Machine-learning estimates, not calculations

ML-r2SCAN+rVV10 predicts that MgAl₂O₄(100) on top of BaMoO₄(001) has a work of separation of 1.9 J/m².